These calculated values have been blurred a little, so none is exact

Compound & Symmetry & System & Theory & Remark & Rate-limiting migration barrier (within the (0 1 0) plane) [eV] \\
\hline
HfO2 & Pca21 & Zr_Hf-V_Hf pair in the -4 charge state, polar orthorhombic & approximate r2SCAN & The r2SCAN search in 96 sites also met a path whose top is at only about 2.3 eV & 2.77 \\